amorphous boron aluminum zirconium oxide (B$_{0.71}$Al$_{0.21}$Zr$_{0.08}$O$_{1.54}$)
functional: ML-r2SCAN with HSE06's shift
remark: a learned potential made the glass; this method failed a lab check
predicted E$_{Tauc}$: 6.11 eV